Surrogate-model predictions

Task: estimate the ML-r2SCAN+rVV10 result for the orthorhombic IrGe(101)/tetragonal Nb4N5(100) interface.
Answer: work of separation 2.22 J m⁻²

Q: What does ML-r2SCAN+rVV10 give for the monoclinic niobium pentoxide (100)/cubic barium magnesium tungstate (111) interface?
A: The work of separation is 1.3 J m⁻².